Surrogate-model predictions

alpha-GaN, Y on Ga's site next to interstitial N
functional: ML-predicted HSE06
binding energy (positive if they attract) (Y_Ga(0) + N_i(0) → Y_Ga–N_i(0)): 0.32 eV

α-quartz SiO2, F replacing an O atom next to interstitial Cr
functional: ML-HSE06
remark: shallow levels aren't counted
0/-1 level, VBM-referenced: 6.04 eV